Task: estimate the ML-r2SCAN+rVV10 result for single-layer SnSe contacted by Cd (0001).
Answer: energy per unit area to separate the interface into unrelaxed slabs 0.56 J m⁻²

Task: estimate the ML-r2SCAN+rVV10 result for monolayer InSe on AuIn2(111).
Answer: energy per unit area to separate the interface into unrelaxed slabs 0.34 J m⁻²

Q: What does ML-r2SCAN+rVV10 give for monolayer SnO on Ir(110)?
A: The energy per unit area to separate the interface into unrelaxed slabs is 2.95 J m⁻².

Task: estimate the ML-r2SCAN+rVV10 result for single-layer TiS3 contacted by As (0001).
Answer: energy per unit area to separate the interface into unrelaxed slabs 0.32 J m⁻²

Task: estimate the ML-r2SCAN+rVV10 result for single-layer SnS2 contacted by HfSiS.
Answer: energy per unit area to separate the interface into unrelaxed slabs 0.24 J m⁻²

Q: What does ML-r2SCAN+rVV10 give for single-layer TiS3 contacted by Zn (10-10)?
A: The energy per unit area to separate the interface into unrelaxed slabs is 0.45 J m⁻².

Q: What does ML-r2SCAN+rVV10 give for single-layer GaSe contacted by ZrSiS?
A: The energy per unit area to separate the interface into unrelaxed slabs is 0.27 J m⁻².

Q: What does ML-r2SCAN+rVV10 give for single-layer MoTe2 contacted by RuAl (110)?
A: The energy per unit area to separate the interface into unrelaxed slabs is 1.53 J m⁻².

Task: estimate the ML-r2SCAN+rVV10 result for monolayer BiOBr on Ir(110).
Answer: energy per unit area to separate the interface into unrelaxed slabs 0.76 J m⁻²

Task: estimate the ML-r2SCAN+rVV10 result for single-layer GaS contacted by Al (100).
Answer: energy per unit area to separate the interface into unrelaxed slabs 0.27 J m⁻²

Q: What does ML-r2SCAN+rVV10 give for monolayer SnSe2 on Ag(100)?
A: The energy per unit area to separate the interface into unrelaxed slabs is 1.10 J m⁻².

Q: What does ML-r2SCAN+rVV10 give for single-layer SnO contacted by PdBi2?
A: The energy per unit area to separate the interface into unrelaxed slabs is 0.25 J m⁻².

Task: estimate the ML-r2SCAN+rVV10 result for single-layer antimonene contacted by AuAl2 (111).
Answer: energy per unit area to separate the interface into unrelaxed slabs 0.87 J m⁻²

Q: What does ML-r2SCAN+rVV10 give for single-layer Sb2Te3 contacted by Os (10-10)?
A: The energy per unit area to separate the interface into unrelaxed slabs is 3.36 J m⁻².

Task: estimate the ML-r2SCAN+rVV10 result for single-layer GaS contacted by Zn (0001).
Answer: energy per unit area to separate the interface into unrelaxed slabs 0.32 J m⁻²

Q: What does ML-r2SCAN+rVV10 give for single-layer BiOCl contacted by TaC (100)?
A: The energy per unit area to separate the interface into unrelaxed slabs is 0.48 J m⁻².

Q: What does ML-r2SCAN+rVV10 give for single-layer SnSe contacted by HfTe2?
A: The energy per unit area to separate the interface into unrelaxed slabs is 0.33 J m⁻².

Q: What does ML-r2SCAN+rVV10 give for monolayer BiOI on PtTe?
A: The energy per unit area to separate the interface into unrelaxed slabs is 0.25 J m⁻².

Q: What does ML-r2SCAN+rVV10 give for monolayer ZrNCl on Pb(111)?
A: The energy per unit area to separate the interface into unrelaxed slabs is 0.33 J m⁻².

Q: What does ML-r2SCAN+rVV10 give for single-layer ZrSe2 contacted by W (100)?
A: The energy per unit area to separate the interface into unrelaxed slabs is 2.36 J m⁻².

Q: What does ML-r2SCAN+rVV10 give for single-layer ZrS3 contacted by ZrC (100)?
A: The energy per unit area to separate the interface into unrelaxed slabs is 0.58 J m⁻².

Q: What does ML-r2SCAN+rVV10 give for monolayer SnSe2 on TiC(100)?
A: The energy per unit area to separate the interface into unrelaxed slabs is 0.62 J m⁻².

Task: estimate the ML-r2SCAN+rVV10 result for single-layer GeS contacted by RhTe2.
Answer: energy per unit area to separate the interface into unrelaxed slabs 0.35 J m⁻²

Q: What does ML-r2SCAN+rVV10 give for single-layer PdSe2 contacted by Sb (0001)?
A: The energy per unit area to separate the interface into unrelaxed slabs is 0.32 J m⁻².

Task: estimate the ML-r2SCAN+rVV10 result for single-layer phosphorene contacted by Al (100).
Answer: energy per unit area to separate the interface into unrelaxed slabs 0.70 J m⁻²

Task: estimate the ML-r2SCAN+rVV10 result for monolayer ZrS2 on TaN(110).
Answer: energy per unit area to separate the interface into unrelaxed slabs 2.23 J m⁻²

Task: estimate the ML-r2SCAN+rVV10 result for single-layer α-In2Se3 (octahedral In down) contacted by Ni (111).
Answer: energy per unit area to separate the interface into unrelaxed slabs 1.91 J m⁻²

Q: What does ML-r2SCAN+rVV10 give for single-layer MoTe2 contacted by Re (0001)?
A: The energy per unit area to separate the interface into unrelaxed slabs is 1.42 J m⁻².

Q: What does ML-r2SCAN+rVV10 give for single-layer WSe2 contacted by Ru (11-20)?
A: The energy per unit area to separate the interface into unrelaxed slabs is 1.42 J m⁻².

Task: estimate the ML-r2SCAN+rVV10 result for single-layer α-In2Se3 (tetrahedral In down) contacted by Y (0001).
Answer: energy per unit area to separate the interface into unrelaxed slabs 5.78 J m⁻²

Task: estimate the ML-r2SCAN+rVV10 result for single-layer Bi2Se3 contacted by Ir (110).
Answer: energy per unit area to separate the interface into unrelaxed slabs 3.36 J m⁻²

Q: What does ML-r2SCAN+rVV10 give for monolayer Bi2Te3 on ZrTe2?
A: The energy per unit area to separate the interface into unrelaxed slabs is 0.25 J m⁻².